Values estimated by a neural network

ML-HSE06 run on Ba3Cu5Ag3P6Ru10 [P-43n] finished: estimated bandgap energy = 0.0 eV
ML-HSE06 run on KNa3MgCr3Cl12 [R-3] finished: estimated bandgap energy = 2.5 eV
ML-HSE06 run on Hf3Cd2Cu4O12 (hafnium cadmium copper oxide) [C2/c] finished: estimated bandgap energy = 3.4 eV
ML-HSE06 run on Zn(N3)2 [P21/c] finished: estimated bandgap energy = 5.1 eV